Machine-learning estimates, not calculations

Calculations on a H–Ca defect pair (H_i–Ca_Si) in α-quartz silicon dioxide in P3221, No. 154 with ML-estimated HSE06 yield a complex binding energy (Ca_Si²⁻ + H_i⁻ → (Ca_Si–H_i)³⁻, positive = bound) of -1.11 eV.
With ML-predicted HSE06, we obtain for a S–P defect pair (S_O–P_Hf) in monoclinic hafnium dioxide in P21/c, No. 14 (remark: shallow levels aren't counted) a transition level (5+/7+) above Ev of 0.58 eV.
Calculations on Mg on C's site next to Pd on Si's site in 4H-SiC in P63mc with ML-predicted HSE06 yield a complex binding energy (Mg_C⁰ + Pd_Si⁻ → (Mg_C–Pd_Si)⁻, positive = bound) of 1.91 eV.
With estimated HSE06, we obtain for a Si–Na defect pair (Si_Al–Na_Al) in zinc-blende aluminium arsenide a complex binding energy (Na_Al²⁻ + Si_Al⁺ → (Na_Al–Si_Al)⁻, positive = bound) of 0.79 eV.
With surrogate r2SCAN, we obtain for migration of the P_C–Vac_C pair in cubic tantalum monocarbide in Fm-3m, No. 225 (rock-salt) a migration barrier of 3.77 eV.
Calculations on a vacancy–Fe defect pair (Vac_N–Fe_Al) in wurtzite aluminium nitride with ML-HSE06 yield a complex binding energy (Fe_Al⁰ + Vac_N⁺ → (Fe_Al–Vac_N)⁺, positive = bound) of 0.53 eV.
Calculations on a Nb–Hf defect pair (Nb_W–Hf_W) in 2H-tungsten disulphide in P63/mmc, No. 194 with estimated HSE06 (remark: shallow levels aren't counted) yield a triple acceptor level (3-/2-) below Ec of 0.4 eV.
With ML-estimated HSE06, we obtain for a Ge-for-B substitution next to a Cu-for-B substitution in h-BN in P6₃/mmc, #194 a complex binding energy (Cu_B⁰ + Ge_B⁺ → (Cu_B–Ge_B)⁺, positive = bound) of 0.63 eV.